Calculated results with some random noise added

Task: estimate the approximate HSE06 result for substitutional N on the O site immediately neighbouring Al substituting for Hf in polar orthorhombic HfO2.
Answer: charge-neutral pair binding energy 1.6 eV